Mn₅Ge₁₀As₄Sb in No. 166, (0001) slab by ML-r2SCAN meta-GGA -> specific surface energy 0.6 J m⁻²
Y₂CdAl in No. 123, (221) slab by ML-r2SCAN meta-GGA -> specific surface energy 1.2 J m⁻²
Cu2TeSe in Pca21, (010) surface by ML-r2SCAN meta-GGA -> specific surface energy 0.3 J m⁻²
Pt₅BeV₂ in No. 129, (101) slab by ML-r2SCAN meta-GGA -> specific surface energy 2.2 J m⁻²
PrZnAsO in No. 166, (0001) slab by ML-r2SCAN meta-GGA -> specific surface energy 0.6 J m⁻²
ReAsSn in No. 31, (100) slab by ML-r2SCAN+rVV10 -> specific surface energy 1.3 J m⁻²
MoRu₂Be in No. 225, (111) slab by ML-r2SCAN meta-GGA -> specific surface energy 3.3 J m⁻²
Zr₂₃V₃ZnRu₁₉ in No. 1, (101) slab by ML-r2SCAN meta-GGA -> specific surface energy 2.3 J m⁻²